Machine-learning estimates, not calculations

Na2S(111) [Fm-3m] covered by InSe(0001) [P-6m2]; ML-r²SCAN+rVV10; work of separation: 0.23 J m⁻²
MoS2(0001) [P6_3/mmc] covered by MgPSe3(0001) [R-3]; ML-r²SCAN+rVV10; work of separation: 0.27 J m⁻²
I41/amd Sn(100) on Pm-3m ScPt(110); ML-r²SCAN+rVV10; work of separation: 1.8 J m⁻²
CrSb(10-10) [P6_3/mmc] covered by TaTe4(100) [P4/mcc]; ML-r²SCAN+rVV10; work of separation: 0.63 J m⁻²